Q: What does ML-r2SCAN+rVV10 with HSE06 band edges give for tetragonal MgF2(100) on hexagonal MoSe2(0001)?
A: The valence band discontinuity ΔE_v (positive if higher in MgF2) is -6.0 eV.

Q: What does ML-r2SCAN+rVV10 with HSE06 band edges give for matlockite-type CaHBr(001) on cubic ZnTe(100), fit 2?
A: The valence band discontinuity ΔE_v (positive if higher in CaHBr) is -2.5 eV.

Q: What does ML-r2SCAN+rVV10 with HSE06 band edges give for rhombohedral La4Ti3O12(0001) on tetragonal PbTiO3(100)?
A: The valence band discontinuity ΔE_v (positive if higher in La4Ti3O12) is -1.2 eV.

Q: What does ML-r2SCAN+rVV10 with HSE06 band edges give for tetragonal CdZnTe2(100) [zincblende (110)] on SiO2(101) [I-42d]?
A: The valence band discontinuity ΔE_v (positive if higher in CdZnTe2) is 3.8 eV.

Task: estimate the ML-r2SCAN+rVV10 with HSE06 band edges result for cubic CdTe(110) on zinc-blende BN(110).
Answer: valence band discontinuity ΔE_v (positive if higher in CdTe) 2.0 eV

Q: What does ML-r2SCAN+rVV10 with HSE06 band edges give for hexagonal MgTe(11-20) on rhombohedral Al2O3(11-23)?
A: The valence band discontinuity ΔE_v (positive if higher in MgTe) is 3.0 eV.

Task: estimate the ML-r2SCAN+rVV10 with HSE06 band edges result for tetragonal SnO(001) on hexagonal InN(11-20).
Answer: valence band discontinuity ΔE_v (positive if higher in SnO) 1.1 eV

Task: estimate the ML-r2SCAN+rVV10 with HSE06 band edges result for C2/c PrNbO4(110) on P-421m BaS3(001) (remark: 4f levels left out).
Answer: valence band discontinuity ΔE_v (positive if higher in PrNbO4) -0.5 eV

Q: What does ML-r2SCAN+rVV10 with HSE06 band edges give for trigonal CaZn2As2(0001) on cubic Ge(100)?
A: The valence band discontinuity ΔE_v (positive if higher in CaZn2As2) is -0.3 eV.

Task: estimate the ML-r2SCAN+rVV10 with HSE06 band edges result for trigonal SnS2(0001) on cubic CdF2(110), fit 2.
Answer: valence band discontinuity ΔE_v (positive if higher in SnS2) 1.1 eV

Q: What does ML-r2SCAN+rVV10 with HSE06 band edges give for tetragonal InPS4(100) on monoclinic La2SiO5(100)?
A: The valence band discontinuity ΔE_v (positive if higher in InPS4) is -0.5 eV.

Task: estimate the ML-r2SCAN+rVV10 with HSE06 band edges result for Pbam Pb3O4(100) on P-3m1 SrZn2As2(10-11).
Answer: valence band discontinuity ΔE_v (positive if higher in Pb3O4) -1.8 eV

Task: estimate the ML-r2SCAN+rVV10 with HSE06 band edges result for cubic CdTe(100) on rhombohedral YOF(0001).
Answer: valence band discontinuity ΔE_v (positive if higher in CdTe) 2.8 eV

Task: estimate the ML-r2SCAN+rVV10 with HSE06 band edges result for hexagonal GaS(0001) on tetragonal SrO2(001).
Answer: valence band discontinuity ΔE_v (positive if higher in GaS) 0.0 eV

Q: What does ML-r2SCAN+rVV10 with HSE06 band edges give for cubic SrZrO3(100) on orthorhombic LaYO3(110)?
A: The valence band discontinuity ΔE_v (positive if higher in SrZrO3) is -0.1 eV.

Task: estimate the ML-r2SCAN+rVV10 with HSE06 band edges result for tetragonal WO3(001) on orthorhombic Rb2PtS2(011), fit 2.
Answer: valence band discontinuity ΔE_v (positive if higher in WO3) -2.0 eV

Task: estimate the ML-r2SCAN+rVV10 with HSE06 band edges result for rhombohedral KSmS2(10-14) on tetragonal CuAlS2(110) (remark: 4f levels left out).
Answer: valence band discontinuity ΔE_v (positive if higher in KSmS2) -0.7 eV

Q: What does ML-r2SCAN+rVV10 with HSE06 band edges give for tetragonal NbO2(100) on cubic GaN(100)?
A: The valence band discontinuity ΔE_v (positive if higher in NbO2) is 1.3 eV.

Task: estimate the ML-r2SCAN+rVV10 with HSE06 band edges result for hexagonal CdS(10-10) on tetragonal BaTe2(112).
Answer: valence band discontinuity ΔE_v (positive if higher in CdS) -1.6 eV

Task: estimate the ML-r2SCAN+rVV10 with HSE06 band edges result for cubic NaBr(110) on orthorhombic RbO(011), fit 2.
Answer: valence band discontinuity ΔE_v (positive if higher in NaBr) -3.7 eV

Task: estimate the ML-r2SCAN+rVV10 with HSE06 band edges result for cubic NaBr(110) on rhombohedral RbLuSe2(10-14).
Answer: valence band discontinuity ΔE_v (positive if higher in NaBr) -2.2 eV

Q: What does ML-r2SCAN+rVV10 with HSE06 band edges give for cubic SrTe(100) on rhombohedral RbLaO2(0001)?
A: The valence band discontinuity ΔE_v (positive if higher in SrTe) is -1.6 eV.

Task: estimate the ML-r2SCAN+rVV10 with HSE06 band edges result for orthorhombic LaYO3(001) on cubic PbSe(110).
Answer: valence band discontinuity ΔE_v (positive if higher in LaYO3) -2.2 eV

Q: What does ML-r2SCAN+rVV10 with HSE06 band edges give for orthorhombic Ba2ZnSb2(110) on SiC(110) [F-43m]?
A: The valence band discontinuity ΔE_v (positive if higher in Ba2ZnSb2) is 1.6 eV.

Q: What does ML-r2SCAN+rVV10 with HSE06 band edges give for bixbyite Lu2O3(110) on tetragonal CuGaS2(101)?
A: The valence band discontinuity ΔE_v (positive if higher in Lu2O3) is -2.0 eV.

Task: estimate the ML-r2SCAN+rVV10 with HSE06 band edges result for cubic Mg2Ge(110) on orthorhombic Au2O3(010), fit 3.
Answer: valence band discontinuity ΔE_v (positive if higher in Mg2Ge) 1.5 eV

Task: estimate the ML-r2SCAN+rVV10 with HSE06 band edges result for R-3m Bi2Se3(0001) on Pnma Ca3SiO(110).
Answer: valence band discontinuity ΔE_v (positive if higher in Bi2Se3) -1.2 eV

Q: What does ML-r2SCAN+rVV10 with HSE06 band edges give for C2/m MgMoO4(010) on Cmcm Sr2Ta2O7(010)?
A: The valence band discontinuity ΔE_v (positive if higher in MgMoO4) is 0.0 eV.

Task: estimate the ML-r2SCAN+rVV10 with HSE06 band edges result for cubic NaBr(100) on rhombohedral CaGa2As2(10-14).
Answer: valence band discontinuity ΔE_v (positive if higher in NaBr) -4.5 eV

Task: estimate the ML-r2SCAN+rVV10 with HSE06 band edges result for triclinic In4Sn3O12(001) on orthorhombic MoO3(100).
Answer: valence band discontinuity ΔE_v (positive if higher in In4Sn3O12) 1.5 eV

Task: estimate the ML-r2SCAN+rVV10 with HSE06 band edges result for α-CaF2(110) on rhombohedral RbHoSe2(10-14) (remark: 4f levels left out).
Answer: valence band discontinuity ΔE_v (positive if higher in CaF2) -5.2 eV

Q: What does ML-r2SCAN+rVV10 with HSE06 band edges give for tetragonal PbTiO3(100) on tetragonal ZnP2(001)?
A: The valence band discontinuity ΔE_v (positive if higher in PbTiO3) is -1.1 eV.